Approximate values from a learned model for materials that may not exist

Q: What does ML-r2SCAN meta-GGA give for monoclinic Nd4Ti3Ge2O16 in C2/c?
A: The vibrational free energy (1000 K) is -215 meV/atom.